Estimates for ideal, clean interfaces

- tungsten(110) (Im-3m) grown on actinium(111) (Fm-3m): ML-r²SCAN+rVV10 work of separation 2.97 J/m²
- thorium monophosphide (100) (Fm-3m) grown on tantalum hemicarbide (01-11) (P-3m1): ML-r²SCAN+rVV10 work of separation 2.27 J/m²